Surrogate-model predictions

We ran surrogate r²SCAN+rVV10 on a hexagonal CoSn(20-21)/hexagonal ZnO(10-10) stack (remark: this method failed a lab check: work of separation) and found that its separation work is 1.2 J/m^2.

We ran surrogate r²SCAN+rVV10 on P63/mmc Ta2AlC(0001) on I-42d CuAlTe2(103) (remark: this method failed a lab check: work of separation) and found that its separation work is 2.7 J/m^2.

When a cubic Ge(110)/monoclinic Ca3WO6(10-1) stack is calculated with surrogate r²SCAN+rVV10, the separation work is 1.2 J/m^2.

We ran surrogate r²SCAN+rVV10 on P-4m2 Si3Ge(110) [diamond structure (100)] on I-42d CuBSe2(101) and found that its separation work is 1.6 J/m^2.

When Fm-3m ScS(100) on I4/mcm Ba3TiS5(001) is calculated with surrogate r²SCAN+rVV10 (remark: this method failed a lab check: work of separation), the separation work is 0.6 J/m^2.

We ran surrogate r²SCAN+rVV10 on Cd(0001) on top of N-terminated antiperovskite-type Ti3AlN(001) (remark: this method has passed no lab check, and failed one on pairs that react) and found that its ideal work of separation (W_sep) is 1.5 J/m^2.

We ran surrogate r²SCAN+rVV10 on a hexagonal YSi2(10-11)/orthorhombic Pd7Se4(110) stack and found that its separation work is 2.5 J/m^2.

When a trigonal InSiTe3(0001)/SiO2(110) [I-42d] stack is calculated with surrogate r²SCAN+rVV10, the separation work is 0.6 J/m^2.

When a cubic HoTe(100)/cubic ZnS(110) stack is calculated with surrogate r²SCAN+rVV10 (remark: this method failed a lab check: work of separation), the separation work is 0.6 J/m^2.

When a cubic ThNiSn(110)/cubic Rb2O(110) stack is calculated with surrogate r²SCAN+rVV10, the separation work is 2.1 J/m^2.

We ran surrogate r²SCAN+rVV10 on a cubic Fe(100)/cubic YPt3(111) stack and found that its separation work is 3.5 J/m^2.

When a monoclinic Ga2O3(100)/cubic PbS(100) stack is calculated with surrogate r²SCAN+rVV10, the separation work is 0.5 J/m^2.

When a tetragonal In(110)/tetragonal MgGeP2(110) stack is calculated with surrogate r²SCAN+rVV10 (remark: this method failed a lab check: work of separation), the separation work is 0.9 J/m^2.

We ran surrogate r²SCAN+rVV10 on a monoclinic TiO(001)/orthorhombic TaB(001) stack and found that its separation work is 3 J/m^2.

When Au(001) on Mg-ended MgB2(0001) (aluminium diboride structure) is calculated with surrogate r²SCAN+rVV10 (remark: this method has passed no lab check, and failed one on pairs that react), the ideal work of separation (W_sep) is 3.1 J/m^2.

We ran surrogate r²SCAN+rVV10 on a cubic YMg(100)/tetragonal BaTiO3(110) stack (remark: this method failed a lab check: work of separation) and found that its separation work is 2.3 J/m^2.

When a hexagonal Zr3Al3C5(0001)/tetragonal Mo2N(100) stack is calculated with surrogate r²SCAN+rVV10, the separation work is 3 J/m^2.

When a tetragonal MnPt(110)/tetragonal Hf3Ge2(110) stack is calculated with surrogate r²SCAN+rVV10, the separation work is 3.9 J/m^2.

When a cubic PdCu3(100)/orthorhombic RbO(011) stack is calculated with surrogate r²SCAN+rVV10 (remark: this method failed a lab check: work of separation), the separation work is 0.6 J/m^2.

When a rhombohedral Al2O3(01-12)/rhombohedral SmSI(0001) stack is calculated with surrogate r²SCAN+rVV10, the separation work is 0.3 J/m^2.

We ran surrogate r²SCAN+rVV10 on a cubic LaPb3(100)/tetragonal MnPt(110) stack and found that its separation work is 2.3 J/m^2.

When a hexagonal TaSi2(10-10)/rhombohedral Y6WO12(01-12) stack is calculated with surrogate r²SCAN+rVV10 (remark: this method failed a lab check: work of separation), the separation work is 2 J/m^2.

We ran surrogate r²SCAN+rVV10 on a cubic ScAl3(110)/cubic PbS(100) stack (remark: this method failed a lab check: work of separation) and found that its separation work is 1.5 J/m^2.

When a cubic K2Te(110)/cubic La2O3(110) stack is calculated with surrogate r²SCAN+rVV10, the separation work is 0.7 J/m^2.

When a trigonal Ta2N(10-10)/rhombohedral KBrO3(11-20) stack is calculated with surrogate r²SCAN+rVV10 (remark: this method failed a lab check: work of separation), the separation work is 5 J/m^2.

We ran surrogate r²SCAN+rVV10 on a tetragonal Ga2AsP(001) [zincblende (100)]/cubic RbAu(110) stack and found that its separation work is 0.8 J/m^2.

We ran surrogate r²SCAN+rVV10 on a cubic InAs(110)/cubic ZrO2(110) stack and found that its separation work is 0.8 J/m^2.

We ran surrogate r²SCAN+rVV10 on Pnma Cr3C2(001) on Cmcm ZrGe2(001) and found that its separation work is 3.3 J/m^2.

We ran surrogate r²SCAN+rVV10 on a cubic YPd3(111)/tetragonal Ba2TiSi2O8(100) stack (remark: this method failed a lab check: work of separation) and found that its separation work is 1.1 J/m^2.

We ran surrogate r²SCAN+rVV10 on a cubic MgSe(100)/cubic Rb2Te(110) stack and found that its separation work is 0.3 J/m^2.

We ran surrogate r²SCAN+rVV10 on R-3m CuGaO2(01-12) on I4/mmm Ba3In2O6(001) and found that its separation work is 1.1 J/m^2.

We ran surrogate r²SCAN+rVV10 on a tetragonal Pd4Se(100)/monoclinic Pt3Si(10-1) stack and found that its separation work is 3.3 J/m^2.